ThN(100) [Fm-3m]/GaP(110) [F-43m] contact by ML-r2SCAN+rVV10 with HSE06 band edges (remark: this method failed a lab check) → electron barrier 1.34 eV